Rough figures, taken from calculations and perturbed at random.

Turning to the La_{Hf}-Y_{Hf} associate in m-HfO₂ (remark: the host may rearrange around La_Hf–Y_Hf(0)), the approximate HSE06 pairing energy (neutral pair from neutral constituents, positive if bound) amounts to about 1.5 eV.
Approximate HSE06 predicts the pairing energy (neutral pair from neutral constituents, positive if bound) for B on Al's site next to Ca on Al's site in wurtzite AlN (P63mc) to be about 0.95 eV.
According to approximate HSE06, the pairing energy (neutral pair from neutral constituents, positive if bound) for the Zn_{Ga}-V_{O} associate in β-Ga₂O₃ equals 1.82 eV.
For the La_{Zr}-Fᵢ associate in baddeleyite (ZrO₂) (remark: the host may rearrange around La_Zr–F_i(0); the host may rearrange around F_i(0); F_i can rearrange into a lower defect), the approximate HSE06 pairing energy (neutral pair from neutral constituents, positive if bound) is 2.1 eV.
Approximate HSE06 predicts the pairing energy (neutral pair from neutral constituents, positive if bound) for the Al_{Zn}-In_{Zn} associate in wurtzite ZnO (P6₃mc) to be -1.0 eV.
Within approximate HSE06, the pairing energy (neutral pair from neutral constituents, positive if bound) for Ge on Si's site next to S on C's site in 4H-SiC (P63mc) comes to about 0.4 eV.
Q: What is the approximate HSE06 pairing energy (neutral pair from neutral constituents, positive if bound) for the Cl_{O}-Zn_{Cu} associate in cuprite Cu₂O? A: about 1.4 eV.
System: the N_{C}-Cᵢ associate in cubic C (Fd3̄m); functional: approximate HSE06; pairing energy (neutral pair from neutral constituents, positive if bound): about 5.6 eV.
If you need the pairing energy (neutral pair from neutral constituents, positive if bound) for the N_{O}-Hᵢ associate in monoclinic ZrO₂ (P2₁/c), approximate HSE06 gives 3.93 eV.
Approximate HSE06 pairing energy (neutral pair from neutral constituents, positive if bound) for N on O's site next to a vacancy of O in cubic Sc2O3 (Ia-3): 2.32 eV.
For the pairing energy (neutral pair from neutral constituents, positive if bound) for Sr on Hf's site next to Sr on Hf's site in monoclinic HfO2 (P21/c) (remark: the host may rearrange around Sr_Hf–Sr_Hf(0); the host may rearrange around Sr_Hf(0)), the approximate HSE06 value is about 1.57 eV.
In this work, the pairing energy (neutral pair from neutral constituents, positive if bound) for the Cl_{S}-Hᵢ associate in cubic ZnS at the approximate HSE06 level is 2.5 eV.
If you need the pairing energy (neutral pair from neutral constituents, positive if bound) for As on Si's site next to F on C's site in 4H-SiC (P63mc), approximate HSE06 gives 2.5 eV.
System: the Be_{Ga}-Ga_{As} associate in ZB GaAs; functional: approximate HSE06; pairing energy (neutral pair from neutral constituents, positive if bound): about 0.3 eV.
Going by approximate HSE06, the pairing energy (neutral pair from neutral constituents, positive if bound) for Sn on Hf's site next to W on Hf's site in monoclinic HfO2 (P21/c) should be -0.2 eV.
Method: approximate HSE06; property: pairing energy (neutral pair from neutral constituents, positive if bound); structure: the Ca_{Al}-Zn_{Al} associate in α-Al₂O₃; value: about 0.52 eV.
In the case of F on O's site next to P on Ge's site in α-quartz GeO2 (P3121) (remark: F_O–P_Ge(0) has rearranged away from the named sites), the pairing energy (neutral pair from neutral constituents, positive if bound) from approximate HSE06 is about 1.95 eV.
